These calculated values have been blurred a little, so none is exact

* HfSiO4 in I41/amd, N on O's site next to Y on Hf's site: approximate HSE06 E_CBM - E(-1/0) 5.76 eV